Estimates, from a fitted model

ML-estimated Debye characteristic temperature [K]
YbTa6Sn6 | 293
Na4Ba3Sb4 | 201
Ge8Mn3Nb7 | 419
Cu0.05ZrTe2.98In0.02 | 185
Mo0.81Ru1.19 | 427
NiPd2Si (Fm-3m) | 355
MgPt | 297
GePSr | 301
CeGa2Pt | 235
AsBaPt | 203
Ni6SiZn5 | 386
CdCl | 160
Bi2MnNi | 166
Ti2Zn3 | 385
CaGe3O | 307
Cd0.9Ge0.12Se0.88Te0.1 | 184
Ir3Li2Si | 328
GeNi2 | 339
CeFePd2 | 192
Al20.3Ti0.5Zr1.5 (Fd-3m) | 457
SrGa0.3Al0.7Ge | 278
Zr4Ir2Se | 228
Y5Ge1.42Sb1.58 | 278
LaSiTe3 | 176
Rh2Pt11 | 251
SnH | 209
Al2BaFeN5O2Si2 | 536
As2BeCu2 | 286
Ta2V3.12Si0.88 | 405
CaGaSi3 | 412
GeHfNi2 | 297
Te4Ni | 199